Machine-learning estimates, not calculations

Crystal, Functional, Interface separation energy [J m-2]
cubic SrPd2(100) deposited on cubic CoSi(100), ML-predicted r2SCAN+rVV10, 2.55